crystal & symmetry & functional & average linear CTE at 300 K (r2SCAN) [ppm/K] \\
\hline
LaAgSn & P-62m, no. 189 & ML-r2SCAN, quasi-harmonic to first order & 14 \\